At the ML-r2SCAN+rVV10 level, Sr2Ag5Zn5 [Pmmm] shows a free-carrier plasma frequency of 6.00 eV.

At the ML-DFT-r2SCAN level, Zn3Cu4 [P63/m] shows a free-carrier plasma frequency of 8.38 eV.

At the ML-DFT-r2SCAN level, Ca3Pb [Pm-3m] shows a free-carrier plasma frequency of 1.00 eV.

According to ML-DFT-r2SCAN, CuFeZn2Zr2Mg2 [P3m1] has a free-carrier plasma frequency of 2.39 eV.

According to ML-DFT-r2SCAN, Pt4B [I41/amd] has a free-carrier plasma frequency of 5.78 eV.

At the ML-DFT-r2SCAN level, InBa2Ge2 [C2/m] shows a free-carrier plasma frequency of 1.69 eV.

At the ML-DFT-r2SCAN level, Ba5Rh [C2/m] shows a free-carrier plasma frequency of 1.78 eV.

At the ML-DFT-r2SCAN level, HfCoNi [Cmcm] shows a free-carrier plasma frequency of 3.37 eV.